Estimates from a network trained on simulations (not calculations).

Task: estimate the ML-r2SCAN meta-GGA result for tetragonal SnSc4Ge2 in #122.
Answer: shear modulus 48 GPa

Task: estimate the ML-r2SCAN meta-GGA result for amorphous (ZrO2)0.742(Al2O3)0.145(Bi2O3)0.113 (remark: a learned potential made the glass).
Answer: static dielectric constant 21

Task: estimate the ML-r2SCAN+rVV10 result for amorphous (In2O3)0.46(GeO2)0.307(SnO2)0.146(ZnO)0.088 (remark: a learned potential made the glass).
Answer: Young's modulus 102 GPa

Task: estimate the ML-r2SCAN meta-GGA result for the tetragonal ordered Mg0.5Zn0.5SnAs2 (100) surface in #82.
Answer: surface energy 0.7 J/m2